Estimates from a network trained on simulations for known or invented materials:

ML-r2SCAN gives triclinic AlIn2FeTe2O12 in P-1 a lattice contribution to the thermal conductivity at 300 K (directional average, single isotope per element, r2SCAN + BTE) of 10 W/(m·K).